Approximate values from a learned model for known or invented materials (not simulated directly)

ML-r²SCAN with hybrid band edges run on amorphous Ta0.9Al0.1O2.4 on GaN (remark: a learned potential made the glass; this method failed a lab check) finished: conduction band offset (insulator minus the semiconductor) = 1.3 eV
ML-r²SCAN with hybrid band edges run on a-La₀.₉Hf₀.₁O₁.₁₃N₀.₂₈ on Si (remark: a learned potential made the glass; this method failed a lab check) finished: conduction band offset (insulator minus the semiconductor) = 1.2 eV
ML-r²SCAN with hybrid band edges run on a-Si₀.₇Lu₀.₃O₁.₈₅ on InAlAs₂ (remark: a learned potential made the glass; this method failed a lab check) finished: conduction band offset (insulator minus the semiconductor) = 2.7 eV
ML-r²SCAN with hybrid band edges run on a-Zr₀.₉Si₀.₁O₂ on InGaAs₂ (remark: a learned potential made the glass; this method failed a lab check) finished: conduction band offset (insulator minus the semiconductor) = 2.5 eV
ML-r²SCAN with hybrid band edges run on a-P₀.₇In₀.₃O₂.₂ on 4H-SiC (remark: a learned potential made the glass; this method failed a lab check) finished: conduction band offset (insulator minus the semiconductor) = 2.0 eV
ML-r²SCAN with hybrid band edges run on a-Pr₀.₉Hf₀.₁O₁.₅₅ on SiGe₃ (remark: a learned potential made the glass; this method failed a lab check; 4f levels left out) finished: conduction band offset (insulator minus the semiconductor) = 2.3 eV
ML-r²SCAN with hybrid band edges run on a-Pr₂O₃ on monolayer MoTe₂ (remark: a learned potential made the glass; this method failed a lab check; 4f levels left out) finished: conduction band offset (insulator minus the semiconductor) = 2.9 eV
ML-r²SCAN with hybrid band edges run on amorphous Be0.5Zr0.5O1.29N0.14 on 4H-SiC (remark: a learned potential made the glass; this method failed a lab check) finished: conduction band offset (insulator minus the semiconductor) = 0.5 eV
ML-r²SCAN with hybrid band edges run on a-Si₀.₇Ti₀.₃O₂ on GaAs (remark: a learned potential made the glass; this method failed a lab check) finished: conduction band offset (insulator minus the semiconductor) = 1.9 eV
ML-r²SCAN with hybrid band edges run on a-B₀.₉Y₀.₁O₀.₉₁N₀.₃₉ on monolayer MoS₂ (remark: a learned potential made the glass; this method failed a lab check) finished: conduction band offset (insulator minus the semiconductor) = 3.0 eV
ML-r²SCAN with hybrid band edges run on a-Nd₀.₆Al₀.₄O₁.₅ on 4H-SiC (remark: a learned potential made the glass; this method failed a lab check; 4f levels left out) finished: conduction band offset (insulator minus the semiconductor) = 0.6 eV
ML-r²SCAN with hybrid band edges run on a-Ta₀.₉Nb₀.₁O₂.₁₄N₀.₂₄ on 4H-SiC (remark: a learned potential made the glass; this method failed a lab check) finished: conduction band offset (insulator minus the semiconductor) = 0.0 eV
ML-r²SCAN with hybrid band edges run on a-Sc₀.₇Ga₀.₃O₁.₅ on 4H-SiC (remark: a learned potential made the glass; this method failed a lab check) finished: conduction band offset (insulator minus the semiconductor) = 0.4 eV
ML-r²SCAN with hybrid band edges run on a-La₀.₉Nb₀.₁O₁.₆ on monolayer WSe₂ (remark: a learned potential made the glass; this method failed a lab check) finished: conduction band offset (insulator minus the semiconductor) = 3.0 eV
ML-r²SCAN with hybrid band edges run on a-Zn₀.₈Tb₀.₂Si₁.₃ on monolayer WS₂ (remark: a learned potential made the glass; this method failed a lab check; 4f levels left out) finished: conduction band offset (insulator minus the semiconductor) = 1.0 eV
ML-r²SCAN with hybrid band edges run on amorphous B0.9In0.1O1.5 on monolayer MoS2 (remark: a learned potential made the glass; this method failed a lab check) finished: conduction band offset (insulator minus the semiconductor) = 2.4 eV
ML-r²SCAN with hybrid band edges run on a-AlO₁.₀₉P₀.₂₇ on monolayer WS₂ (remark: a learned potential made the glass; this method failed a lab check) finished: conduction band offset (insulator minus the semiconductor) = 1.8 eV
ML-r²SCAN with hybrid band edges run on a-Al₀.₇Sc₀.₃O₁.₂₉N₀.₁₄ on monolayer WS₂ (remark: a learned potential made the glass; this method failed a lab check) finished: conduction band offset (insulator minus the semiconductor) = 2.0 eV
ML-r²SCAN with hybrid band edges run on a-Al₀.₈Er₀.₂O₁.₅ on Ge (remark: a learned potential made the glass; this method failed a lab check; 4f levels left out) finished: conduction band offset (insulator minus the semiconductor) = 2.8 eV
ML-r²SCAN with hybrid band edges run on a-CaGeO₃ on GaN (remark: a learned potential made the glass; this method failed a lab check) finished: conduction band offset (insulator minus the semiconductor) = 1.3 eV
ML-r²SCAN with hybrid band edges run on a-BeO on 3C-SiC (remark: a learned potential made the glass; this method failed a lab check) finished: conduction band offset (insulator minus the semiconductor) = 4.1 eV
ML-r²SCAN with hybrid band edges run on a-Si₀.₉Dy₀.₁O₁.₉₅ on GaN (remark: a learned potential made the glass; this method failed a lab check; 4f levels left out) finished: conduction band offset (insulator minus the semiconductor) = 3.8 eV
ML-r²SCAN with hybrid band edges run on amorphous Ba0.7Pd0.3O1.3 on GaN (remark: a learned potential made the glass; this method failed a lab check) finished: conduction band offset (insulator minus the semiconductor) = 0.7 eV
ML-r²SCAN with hybrid band edges run on amorphous Mg0.8Si0.2O1.2 on Si (remark: a learned potential made the glass; this method failed a lab check) finished: conduction band offset (insulator minus the semiconductor) = 1.7 eV
ML-r²SCAN with hybrid band edges run on a-Hf₀.₈Sr₀.₂O₂ on 4H-SiC (remark: a learned potential made the glass; this method failed a lab check) finished: conduction band offset (insulator minus the semiconductor) = 0.8 eV
ML-r²SCAN with hybrid band edges run on a-In₀.₅Ti₀.₅O₁.₀₇N₀.₄₆ on GaN (remark: a learned potential made the glass; this method failed a lab check) finished: conduction band offset (insulator minus the semiconductor) = -0.3 eV
ML-r²SCAN with hybrid band edges run on a-ScTaO₄ on Si₃Ge (remark: a learned potential made the glass; this method failed a lab check) finished: conduction band offset (insulator minus the semiconductor) = 1.2 eV
ML-r²SCAN with hybrid band edges, after melting in r²SCAN run on a-Si₂Y₂O₇ on Ge (remark: this method failed a lab check) finished: conduction band offset (insulator minus the semiconductor) = 3.4 eV
ML-r²SCAN with hybrid band edges run on amorphous Ga0.8Ta0.2O1.7 on Ge (remark: a learned potential made the glass; this method failed a lab check) finished: conduction band offset (insulator minus the semiconductor) = 1.0 eV
ML-r²SCAN with hybrid band edges run on amorphous Ga1O1.09N0.27 on GaN (remark: a learned potential made the glass; this method failed a lab check) finished: conduction band offset (insulator minus the semiconductor) = 0.2 eV
ML-r²SCAN with hybrid band edges run on amorphous Hf0.6La0.4Se1.8 on monolayer MoTe2 (remark: a learned potential made the glass; this method failed a lab check) finished: conduction band offset (insulator minus the semiconductor) = 1.2 eV
ML-r²SCAN with hybrid band edges run on amorphous Pr0.7Ga0.3O1.5 on GaN (remark: a learned potential made the glass; this method failed a lab check; 4f levels left out) finished: conduction band offset (insulator minus the semiconductor) = 1.4 eV